Estimated by a model fitted to DFT

When W on Hf's site next to interstitial Li in monoclinic HfO2 in P21/c is calculated with surrogate hybrid DFT (HSE06), the binding energy (positive if they attract) (between neutral defects) is 1.06 eV.
When a Li(C)-V(C) pair in 4H-silicon carbide is calculated with ML-estimated hybrid DFT (HSE06), the binding energy (positive if they attract) (Fermi level at the conduction band's bottom) is 1.16 eV.
We ran ML-predicted hybrid DFT (HSE06) on In on Ga's site next to interstitial F in zinc-blende GaAs in F-43m and found that its binding energy (positive if they attract) (between neutral defects) is 0.01 eV.
We ran surrogate hybrid DFT (HSE06) on a Li(Al)-Y(Al) pair in alpha-alumina and found that its binding energy (positive if they attract) (Li_Al(+1) + Y_Al(0) → Li_Al–Y_Al(+1)) is 0.77 eV.
We ran ML-predicted hybrid DFT (HSE06) on a Mg(Si)-Mn(i) pair in c-silicon and found that its binding energy (positive if they attract) (Mg_Si(-2) + Mn_i(+1) → Mg_Si–Mn_i(-1)) is 1.53 eV.
We ran ML-predicted hybrid DFT (HSE06) on an As(Si)-Na(Si) pair in low quartz (silica) and found that its binding energy (positive if they attract) (between neutral defects) is 4.51 eV.
We ran ML-predicted hybrid DFT (HSE06) on Ge on In's site next to Y on In's site in bixbyite In2O3 in Ia-3 and found that its binding energy (positive if they attract) (Ge_In(+1) + Y_In(0) → Ge_In–Y_In(+1)) is 0.08 eV.
When an Al(N)-Li(i) pair in 2H-aluminum nitride is calculated with surrogate hybrid DFT (HSE06), the binding energy (positive if they attract) (Al_N(-2) + Li_i(+1) → Al_N–Li_i(-1)) is 1.96 eV.
We ran ML-hybrid DFT (HSE06) on a N(O)-C(i) pair in baddeleyite (zirconia) and found that its binding energy (positive if they attract) (between neutral defects) is 2.76 eV.
We ran surrogate hybrid DFT (HSE06) on a Sc(Ga)-Te(N) pair in wurtzite gallium nitride and found that its binding energy (positive if they attract) (Sc_Ga(0) + Te_N(+2) → Sc_Ga–Te_N(+2)) is 0.23 eV.
We ran ML-estimated hybrid DFT (HSE06) on a F(i)-S(i) pair in 2H-tungsten disulfide in P6_3/mmc and found that its binding energy (positive if they attract) (Fermi level at the valence band's top) is 0.27 eV.
When a W(Hf)-C(i) pair in ordered Hf0.5Zr0.5O2 in Pc (long-range-ordered alloy) is calculated with estimated hybrid DFT (HSE06), the binding energy (positive if they attract) (W_Hf(-1) + C_i(-2) → W_Hf–C_i(-3)) is 0.77 eV.